Machine-learning estimates, not calculations

When a complex of a Ni atom at an interstitial site and an extra, interstitial O atom in monoclinic HfO2 is calculated with ML-HSE06 (remark: shallow levels aren't counted), the E(+2/+1) − E_VBM is 1.81 eV.